Surrogate-model predictions

{"formula": "iridium oxide (101) (P42/mnm)/MgAg(111) (Pm-3m)", "xc": "ML-predicted r²SCAN+rVV10", "work of separation per unit area [J/m2]": 3.2}